Properties predicted by machine learning for materials that may not exist (not calculations).

Within ML-HSE06, a-S0.4Te0.27Sb0.18Ge0.15 (remark: a learned potential made the glass) is found to have a predicted E_g excluding tail states of 1.91 eV.